| Formula | Symmetry | Theory | Unscreened intraband plasma energy [eV] |
|---|---|---|---|
| Y3Mg7GaNi | P-6m2 | ML-r²SCAN | 3.2 |
| Zr3BAl3Ge2 | P-62m, hexagonal | ML-r²SCAN | 2.5 |
| La6CPd5 | Immm, orthorhombic | ML-r²SCAN | 3.6 |
| La6Sc2InSi11 | C2, monoclinic | ML-r²SCAN | 2.0 |
| Au3Pt2Si2 | C2/m, monoclinic | ML-r²SCAN | 5.1 |
| Mg4RhAgSi2 | P-6m2 | ML-r²SCAN | 4.8 |
| Cs2Sb3Te6 | C2/m | ML-r²SCAN | 1.9 |
| Zr6PtSi | Pm-3, cubic | ML-r²SCAN | 3.3 |
| Yb2Pt2Si | C2/c, monoclinic | ML-r²SCAN | 2.2 |
| Sr4ZnAl3 | Amm2 | ML-r²SCAN | 2.9 |
| Y6GeTe2S3 | C2/m, monoclinic | ML-r2SCAN+rVV10 | 3.5 |
| PdIrIn5 | P4/mmm, tetragonal | ML-r²SCAN | 6.0 |
| Hf2NiCu2 | C2/m, monoclinic | ML-r²SCAN | 3.4 |
| Ta14Ga24FeRu | Cm, monoclinic | ML-r²SCAN | 2.6 |
| MgRhCaSn | Cmcm, orthorhombic | ML-r²SCAN | 4.1 |
| La3ZnGe3 | Imm2, orthorhombic | ML-r²SCAN | 2.3 |